Estimates, from a fitted model

For each compound: ML-estimated formation enthalpy [eV/atom]; ML-estimated volume per atom [Å³]; ML-estimated thermal conductivity [W m⁻¹ K⁻¹]
Rb4SrCaBr6Cl2 -2.29, 36.7, 0.70
K3EuSnCl10 -1.97, 29.0, 0.79
InSb2 -0.09, 29.0, 6.3
K2TaI6 -1.10, 40.0, 0.475
CaZn3In2O7 -2.05, 12.72, 6.5
La1.28Y0.72O3 -3.81, 16.77, 3.79
Zr3B -0.43, 18.72, 13.9
Sr5CrO8 -2.87, 15.33, 1.95
Sm2Cd2Ga9Rh2 -0.54, 18.38, 28.1
Rb2GeCl6 -1.66, 27.2, 0.91
La7Ir2Se -0.82, 30.4, 0.76
Nd10Pt4S3O20 -2.83, 14.89, 1.87
LiBrO3 -0.74, 13.27, 1.43
Sr2TbTaO6 -3.48, 14.24, 2.39
SnH2 0.20, 16.87, 7.4
Rb5NF2 -1.36, 29.7, 0.74
Cl5La3 -2.33, 29.0, 1.70